Estimates for ideal, clean interfaces

| Compound | Functional | Remark | Result |
|---|---|---|---|
| Hf(0001) on C-ended WC(0001) (tungsten carbide structure) | ML-predicted r2SCAN+rVV10 | this method has passed no lab check, and failed one on pairs that react | interface separation energy 8.1 J/m² |
| CuAu (101)/Gd2BiO2 (103) interface | ML-predicted r2SCAN+rVV10 | - | work of separation per unit area 1.4 J/m² |
| Fm-3m Cu(111) on R-3m KNdS2(10-14) | ML-predicted r2SCAN+rVV10 | this method failed a lab check: work of separation | work of separation per unit area 0.9 J/m² |
| In (110)/AlInN2 (110) [wurtzite (10-10)] interface | ML-predicted r2SCAN+rVV10 | this method failed a lab check: work of separation | work of separation per unit area 1.4 J/m² |
| Pnma PdGe(111) on Pmmn Cu3Sn(021) | ML-predicted r2SCAN+rVV10 | - | work of separation per unit area 2.2 J/m² |
| P-31c Ti6O(10-10) on Fd-3m YIr2(111) | ML-predicted r2SCAN+rVV10 | - | work of separation per unit area 5.2 J/m² |
| CaAg (010)/FeBO3 (10-11) interface | ML-predicted r2SCAN+rVV10 | this method failed a lab check: work of separation | work of separation per unit area 2.5 J/m² |
| ScAuSn (110)/CuCl (110) interface | ML-predicted r2SCAN+rVV10 | - | work of separation per unit area 1.2 J/m² |